Surrogate-model predictions

[ML-r²SCAN+rVV10] ScAl3N4(010) [wurtzite (11-20)]/KH(110) interface: ideal work of separation = 1.09 J m⁻²
[ML-r²SCAN+rVV10] Mo(110) on ThO2(111) (fluorite structure) (remark: this method failed a lab check: a work of adhesion's change between two substrates): ideal work of separation = 1.48 J m⁻²
[ML-r²SCAN+rVV10] YSi(010)/NbAu2(11-20) interface: ideal work of separation = 2.62 J m⁻²
[ML-r²SCAN+rVV10] NbRh3(110)/YMg(100) interface: ideal work of separation = 4.47 J m⁻²
[ML-r²SCAN+rVV10] CrB4(101)/AlAs(100) interface (remark: this method failed a lab check: work of separation): ideal work of separation = 1.85 J m⁻²
[ML-r²SCAN+rVV10] Mo(100)/Ni2Ge(001) interface: ideal work of separation = 4.7 J m⁻²
[ML-r²SCAN+rVV10] Sn(110)/Al4C3(0001) interface (remark: this method failed a lab check: work of separation): ideal work of separation = 0.59 J m⁻²
[ML-r²SCAN+rVV10] TiAl3(001)/TaIr3(100) interface: ideal work of separation = 6.55 J m⁻²
[ML-r²SCAN+rVV10] fcc Co(111)/hexagonal ZnS(0001)B interface (remark: this method failed a lab check: work of separation): ideal work of separation = 2.09 J m⁻²
[ML-r²SCAN+rVV10] BaZrO3(100)/CaHBr(001) interface: ideal work of separation = 0.29 J m⁻²
[ML-r²SCAN+rVV10] Fd-3m LaNi2(110) on R-3m LiPb(11-20): ideal work of separation = 1.62 J m⁻²
[ML-r²SCAN+rVV10] Fm-3m TiC(100) on Pmmn Cu3Al(021): ideal work of separation = 1.93 J m⁻²